Estimates, from a fitted model

Columns: ML-estimated melting temperature T_m [K]; ML-estimated Debye characteristic temperature [K]; ML-estimated formation enthalpy [eV per atom]; ML-estimated volume per atom [Å³/atom]; ML-estimated shear modulus [GPa]
K3GdErBr6Cl3 | 907 160 -2.24 32.0 8.6
Tb6V23 | 1544 240 0.02 17.15 28.3
H5BrO2 | 376 270 -0.92 11.32 8.5
K2Sn(AsO3)2 | 1053 320 -1.79 15.79 24.7
Cu0.08GaLi0.92O2 | 1627 520 -2.26 10.67 49.0
SrN9 | 716 300 0.14 14.24 14.7
Br6Cs3Tm | 1072 120 -2.19 41.4 6.5
GePt3 | 1450 240 -0.40 14.82 59
Cs3PrI6 [Fm-3m] | 967 94 -1.74 52.4 4.76
SCl4 [P212121] | 249 150 -0.31 28.3 3.98
K3YCl6 [#225] | 1005 210 -2.43 31.4 8.4
iodine monofluoride (IF) | 352 140 -0.87 25.2 7.2
Ti2TeO5 | 1506 440 -2.60 12.93 52
Sn1.36Pt0.7O3 | 1653 370 -1.52 12.91 67
CsLaCdSe3 [#63] | 1364 160 -1.59 33.2 12.5
Eu18H10S2 | 1039 180 -0.69 26.3 16.3
TaCo7 | 1638 430 -0.11 11.70 95
PbAl4O7 | 1846 460 -3.03 13.23 45.0
La7O12 | 2539 350 -3.67 16.30 44.7
YbAs2 | 1518 250 -0.95 21.4 38.4
MnAs3 | 1047 320 -0.18 18.72 46.0
PPb3 | 632 120 -0.07 28.0 13.1
Tb2CuS2F4 | 1427 330 -3.05 15.01 43.5
La0.86Sr0.14Cu1.25As2 | 1458 280 -0.83 20.4 41.2
NiCl | 815 230 -0.67 17.87 16.0
TlH3 | 368 160 0.32 14.58 9.9
STa [#62] | 2193 350 -0.95 15.84 93
Tl3NO3 | 554 120 -0.48 19.56 7.0
Br3I | 340 110 -0.16 35.4 5.3
OsRh3 | 2239 460 0.01 13.72 174
TiSeO | 1490 300 -2.18 17.16 30.8
NbAl2 | 1995 530 -0.40 16.07 93